Estimates for ideal, clean interfaces

* P213 CoSi(100) on P4/nmm BaZrN2(001): ML-r2SCAN+rVV10 (remark: this method failed a lab check: work of separation) work of interfacial separation 1.87 J m-2
* I4/mmm Ba2PbO4(110) on Fm-3m BaS(100): ML-r2SCAN+rVV10 work of interfacial separation 0.77 J m-2